A fitted model's guesses for possibly hypothetical materials (not simulated directly).

We ran ML-DFT-r2SCAN on a (011̄2) slab of ScIn(BO₃)₂ (R3̄, rhombohedral) and found that its surface formation energy is 1.1 J m⁻².

When a (101) slab of PdPt₃Zn₄ (I4/mmm, tetragonal) is calculated with ML-DFT-r2SCAN, the surface formation energy is 1.7 J m⁻².

We ran ML-DFT-r2SCAN on a (013) slab of Mg₃Ag₂Zn₉ (Immm, orthorhombic) and found that its surface formation energy is 1.0 J m⁻².

When a (111̄) slab of SrCa₂S₃ (C2/m, monoclinic) is calculated with ML-r²SCAN+rVV10, the surface formation energy is 0.8 J m⁻².

We ran ML-r²SCAN+rVV10 on a (101̄1) slab of Mg₄Ru₃V (R3̄m, rhombohedral) and found that its surface formation energy is 1.5 J m⁻².

We ran ML-DFT-r2SCAN on the (010) surface of Cu2CdS3 (Imm2) and found that its surface formation energy is 0.5 J m⁻².

We ran ML-r²SCAN+rVV10 on a (112̄0) slab of Zn₃Sn₃Sb₂I₁₂ (P3m1, trigonal) and found that its surface formation energy is 0.2 J m⁻².

We ran ML-DFT-r2SCAN on a (001) slab of Sm₂PdSi (Amm2, orthorhombic) and found that its surface formation energy is 0.8 J m⁻².

When the (012) surface of Ge8P3W9C4 (Immm) is calculated with ML-DFT-r2SCAN, the surface formation energy is 1.7 J m⁻².

We ran ML-DFT-r2SCAN on a (241̄) slab of BaFe₈In₇O₁₅F (Cm, monoclinic) and found that its surface formation energy is 0.6 J m⁻².

We ran ML-r²SCAN+rVV10 on a (011̄4) slab of NaYBe₂Te₄ (P3̄m1, trigonal) and found that its surface formation energy is 0.4 J m⁻².

We ran ML-DFT-r2SCAN on a (101̄) slab of Ca₂RhSn₂ (C2/m, monoclinic) and found that its surface formation energy is 0.7 J m⁻².

We ran ML-r²SCAN+D4 on a (116) slab of Ba₂P (I4/mmm, tetragonal) and found that its surface formation energy is 0.4 J m⁻².

When a (331) slab of ScZrFe₄ (F4̄3m, cubic) is calculated with ML-DFT-r2SCAN, the surface formation energy is 2.4 J m⁻².

When a (001) slab of Fr₃O₂Br (P2₁/m, monoclinic) is calculated with ML-DFT-r2SCAN, the surface formation energy is 0.1 J m⁻².

We ran ML-DFT-r2SCAN on a (105) slab of La₇Ca₂Ni (P4/mmm, tetragonal) and found that its surface formation energy is 0.7 J m⁻².

We ran ML-DFT-r2SCAN on a (110) slab of ScAl₃C₃ (Pbca, orthorhombic) and found that its surface formation energy is 2.1 J m⁻².

When a (0001) slab of MgTe (P6₃/mmc, hexagonal) is calculated with ML-DFT-r2SCAN, the surface formation energy is 0.4 J m⁻².

We ran ML-DFT-r2SCAN on the (001) surface of BaMgP2O7 (P21/c) and found that its surface formation energy is 0.6 J m⁻².

When a (102) slab of SCl₂ (P2₁2₁2₁, orthorhombic) is calculated with ML-r²SCAN+D4, the surface formation energy is 0.1 J m⁻².

We ran ML-DFT-r2SCAN on the (100) surface of NiIn7 (Fm-3m) and found that its surface formation energy is 0.4 J m⁻².

When a (012) slab of Al₂Si₄O₁₁ (P1̄, triclinic) is calculated with ML-DFT-r2SCAN, the surface formation energy is 0.9 J m⁻².

We ran ML-DFT-r2SCAN on a (100) slab of GaAl₂V₃O₁₂ (I4̄, tetragonal) and found that its surface formation energy is 0.8 J m⁻².

We ran ML-DFT-r2SCAN on the (110) surface of VPd14Ag (P4/mmm) and found that its surface formation energy is 1.7 J m⁻².